Surrogate-model predictions

{"compound": "monoclinic HfO2", "system": "In_Hf-N_i pair", "method": "estimated HSE06", "pair binding energy (In_Hf(0) + N_i(+3) → In_Hf–N_i(+3)) [eV]": 0.9}